ML estimates for possibly hypothetical materials (not simulated directly)

formula & method & result \\
\hline
film of trigonal CaZn₂As₂(0001) on orthorhombic ScAlO₃(110) & ML-r2SCAN+rVV10 with HSE06 band edges & band offset VBM(CaZn₂As₂) − VBM(ScAlO₃) 3.79 eV \\
YPt2 on AlGaAs2(001) & ML-r²SCAN & interface energy per unit area 0.37 J m⁻² \\